Approximate values from a learned model for materials that may not exist (not first-principles results):

We ran ML-DD-RSH-CAM on the Vac_{O} defect in As1 Au1 O4 (space group I-4) (remark: further charges may be stable) and found that its (+/0) donor level above the valence band is 1.6 eV.